Machine-learning estimates for known or invented materials

Compound	Space group	Case	Theory	Remark	Result
CsPRb2	Fm-3m, no. 225	-	ML-HSE06	-	optical anisotropy Δn 0.009
CsP2ScSe6	P212121, no. 19	-	ML-r2SCAN+rVV10	-	energy of zero-point lattice vibrations 33.5 meV atom⁻¹
Bi2MnO8Te	P1, no. 1	at 300 kelvin	ML-r2SCAN+U	-	median vg of heat-carrying phonons 2.36 km/s
C11H6Cl2FHo	P-1, no. 2	-	ML-HSE06	4f levels left out	estimated direct gap Eg^dir 3.54 eV
Y6Ni3Br8Cl16	R3	-	ML-r2SCAN+U	-	E(next same-spin CB) − E(lowest CB) 0.01 eV
CaBi2Ta2O9	Cmc21	N on O's site, in the growth that favours it most	ML-r2SCAN with HSE06 band edges	further charges may be stable	E_form at the VBM (q = 0) 3.83 eV
CsLi2SbS4	I-42m	-	ML-r2SCAN+rVV10 shifted to the HSE06 gap	-	Abbe no. 16.1
AlCa6In4Rh2	Cm, no. 8	-	ML-r²SCAN	-	33 component of the elastic stiffness tensor in Voigt notation 69 GPa